Estimates, from a fitted model

# ML-estimated energy gap [electron-volts]
Tl4FeS3: 1.1
Rb0.97Cs0.03Br: 7.0
MgAlFeO4: 2.5
Li3MoFO4: 4.8
RbNi2BCl2O3: 3.6
Be3As2: 1.3
BAsS4: 2.7
PtSeS (space group Pbca): 0.79
SnSe0.84S0.16: 0.9
LiCa0.8Cd0.2AlF6: 10.6
SbRuS: 1.0
CsHoSe2: 3.0
KTlSnS4: 2.2
CsZrCu0.94Ag0.06S3: 1.4
ZnIn1.8Sc0.2O6: 3.5
Ga2B(NO4)3: 4.7
Ga0.99Si0.01Se: 2.1
Sc1.8Y0.2Te3: 0.51
Ca2Zn0.8Ni0.2OsO6: 0.71
Sb1.8Yb0.2Te3: 0.29
MgS1.2Sc2Se2.8: 2.4
Cs2LiPdF6 (space group Fm-3m): 2.5
Cs1.6Rb0.4AgSbBr6: 2.2
RuTe1.12Nb0.88: 0.35
YOI: 4.6
RuSi0.22Ge0.78: 0.17
SnPb2S4: 1.2
LaAs0.21N0.79: 0.73
FeP0.96As1.04: 0.22
NaP0.6FeOs1.4O7: 1.2
Ba3Mg2SnHg3S10: 2.6
BaCa0.1NdFeCu0.9O5.08: 1.6